Estimates for ideal, clean interfaces

I4/mmm In(110) on P63mc CdS(11-20); estimated r2SCAN+rVV10 (remark: this method failed a lab check: work of separation); W_sep 0.52 J/m2
Fm-3m Au(111) on Pm-3m NiAl(111); estimated r2SCAN+rVV10; W_sep 3.04 J/m2
TmAu(111)/Co₂MnSn(111); estimated r2SCAN+rVV10; W_sep 3.31 J/m2
Cmcm NiB(010) on Fm-3m ScSe(100); estimated r2SCAN+rVV10; W_sep 1.62 J/m2
LiPd(101̄1)/titanium disilicide (010) [Fddd]; estimated r2SCAN+rVV10; W_sep 2.65 J/m2
zinc tin arsenide (110)/Sr₂SnS₄(010); estimated r2SCAN+rVV10; W_sep 0.61 J/m2
nickel monoaluminide (110) on a strontium stannate (001) substrate; estimated r2SCAN+rVV10 (remark: this method failed a lab check: a work of adhesion's change between two substrates); W_sep 2.07 J/m2
platinum manganese (001)/tetragonal barium titanate (100); estimated r2SCAN+rVV10 (remark: this method failed a lab check: work of separation); W_sep 2.46 J/m2
P63/mmc V2AlC(10-10) on P63/mmc Re(10-10); estimated r2SCAN+rVV10; W_sep 3.47 J/m2
SrMg(111)/trititanium aluminide (202̄1); estimated r2SCAN+rVV10; W_sep 2.06 J/m2
tantalum disilicide (0001)/palladium(111); estimated r2SCAN+rVV10; W_sep 5.07 J/m2
I4/m Hf5Te4(110) on Pm-3m NdCd(100); estimated r2SCAN+rVV10; W_sep 1.64 J/m2
tantalum disulfide (0001)/InGaO₃(101̄0); estimated r2SCAN+rVV10 (remark: this method failed a lab check: work of separation); W_sep 0.38 J/m2
Ti₂Se(100)/silica(110) [I4̄2d]; estimated r2SCAN+rVV10 (remark: this method failed a lab check: work of separation); W_sep 2.3 J/m2
Fd-3m SrPd2(100) on Pm-3m NbRh3(100); estimated r2SCAN+rVV10; W_sep 3.61 J/m2
molybdenum mononitride (112̄0)/zinc oxide (112̄0); estimated r2SCAN+rVV10 (remark: this method failed a lab check: work of separation); W_sep 2.37 J/m2
ZrNi₃(0001)/magnesium diboride (101̄1); estimated r2SCAN+rVV10; W_sep 3.52 J/m2
I4/mcm Zr2Ni(101) on R-3m KLaTe2(0001); estimated r2SCAN+rVV10 (remark: this method failed a lab check: work of separation); W_sep 0.45 J/m2
SrAu₂O₄(112)/zinc metavanadate (101̄); estimated r2SCAN+rVV10; W_sep 0.98 J/m2
copper(111)/dihafnium sulfide (101̄0); estimated r2SCAN+rVV10; W_sep 2.46 J/m2
nickel germanide (101)/Ir₃Si₄(100); estimated r2SCAN+rVV10; W_sep 2.97 J/m2
CaAg(010)/barium zinc fluoride (010); estimated r2SCAN+rVV10 (remark: this method failed a lab check: work of separation); W_sep 0.62 J/m2
Pd₂B(101)/MgAg(110); estimated r2SCAN+rVV10; W_sep 2.58 J/m2
molybdenum digermanide (100)/IrGe(101); estimated r2SCAN+rVV10; W_sep 4 J/m2
titanium nitride (001) on a tungsten dioxide (100) substrate; estimated r2SCAN+rVV10 (remark: this method has passed no lab check, and failed one on pairs that react); W_sep 1.73 J/m2
titanium aluminide (101) on an ε-TaN-type tantalum nitride (101̄1) substrate; estimated r2SCAN+rVV10 (remark: this method has passed no lab check, and failed one on pairs that react); W_sep 3.47 J/m2
Ba₂Nb₅O₉(001)/YbHg(100); estimated r2SCAN+rVV10; W_sep 1.95 J/m2
YMg(110)/sodium chloride (100); estimated r2SCAN+rVV10 (remark: this method failed a lab check: work of separation); W_sep 0.26 J/m2
YbIn(110)/lead fluoride (111); estimated r2SCAN+rVV10 (remark: this method failed a lab check: work of separation); W_sep 1.16 J/m2
cobalt disilicide (110)/silver copper sulfide (010); estimated r2SCAN+rVV10 (remark: this method failed a lab check: work of separation); W_sep 1.95 J/m2
vanadium phosphide (101̄0)/Hf₂N₂S(0001); estimated r2SCAN+rVV10 (remark: this method failed a lab check: work of separation); W_sep 1.22 J/m2
P63mc AlN(10-10) on P-3m1 TiS2(0001); estimated r2SCAN+rVV10; W_sep 0.79 J/m2